Estimated by a model fitted to DFT

Calculations on a nearest-neighbor pair of a Zn_Ge substitution and beryllium replacing a germanium atom in germanium with surrogate HSE06 (remark: shallow levels aren't counted) yield a -3/-4 ionization level above the VBM of 0.63 eV.
With ML-predicted hybrid DFT (HSE06), we obtain for the complex formed by sulfur at a substitutional site and a vanadium interstitial in cubic diamond (carbon) a pair binding energy for (S_C-vanadium_i)^× from S_C^× + vanadium_i^× (positive means attraction) of 3.15 eV.